Estimated by a model fitted to DFT

ML-estimated r2SCAN+rVV10 predicts that F-43m ScNiSb(110) on top of P63/mmc SrCuAs(10-10) has a work of separation of 1.37 J/m².